Approximate values from a learned model for materials that may not exist (not first-principles results):

- rubidium guanidinate (Pnma): ML-r2SCAN+rVV10 (remark: without LO-TO splitting) highest optical phonon frequency at Γ 3520 cm^-1
- Ba₂Ca₂BiSbSe (I4mm): ML-r2SCAN+rVV10 (remark: without LO-TO splitting) highest optical phonon frequency at Γ 298 cm^-1
- Hf₂Ni₂GaAs (I4̄2d): ML-r2SCAN+rVV10 (remark: without LO-TO splitting) highest optical phonon frequency at Γ 271 cm^-1
- PdGa5 (I4/mcm): ML-r2SCAN meta-GGA (remark: without LO-TO splitting) highest optical phonon frequency at Γ 254 cm^-1